Machine-learning estimates for real and hypothetical materials (not calculations):

ML-r²SCAN with HSE06's shift predicts that amorphous Al57Zr30Ge10Hf3 oxide (remark: a learned potential made the glass; this method failed a lab check) has a predicted Tauc-plot optical bandgap of 5.45 eV.
ML-r²SCAN with HSE06's shift predicts that amorphous Nb72Fe28 oxide (remark: a learned potential made the glass; this method failed a lab check) has a predicted Tauc-plot optical bandgap of 4.03 eV.
ML-r²SCAN with HSE06's shift predicts that hafnium zirconium silicon tantalum oxide glass (Hf$_{0.43}$Zr$_{0.33}$Si$_{0.19}$Ta$_{0.05}$O$_{2.025}$) (remark: a learned potential made the glass; this method failed a lab check) has a predicted Tauc-plot optical bandgap of 5.27 eV.
ML-r²SCAN with HSE06's shift gives Si-Nb-O glass (cation ratio Si:Nb = 78:22) (remark: a learned potential made the glass; this method failed a lab check) a predicted Tauc-plot optical bandgap of 4.97 eV.
ML-r²SCAN with HSE06's shift gives S-Se-As glass (27 at.% Se and 8 at.% As, balance S) (remark: a learned potential made the glass; this method failed a lab check) a predicted Tauc-plot optical bandgap of 2.01 eV.
ML-r²SCAN with HSE06's shift gives Si$_{25.7}$Mg$_{8.3}$B$_{5.5}$O$_{45.3}$N$_{15.1}$ glass (remark: a learned potential made the glass; this method failed a lab check) a predicted Tauc-plot optical bandgap of 5.64 eV.
ML-r²SCAN with HSE06's shift gives amorphous Al39Y34Hf27 oxide (remark: a learned potential made the glass; this method failed a lab check) a predicted Tauc-plot optical bandgap of 5.73 eV.
ML-r²SCAN with HSE06's shift gives zirconium barium gallium oxide glass (Zr$_{0.42}$Ba$_{0.31}$Ga$_{0.27}$O$_{1.555}$) (remark: a learned potential made the glass; this method failed a lab check) a predicted Tauc-plot optical bandgap of 5.12 eV.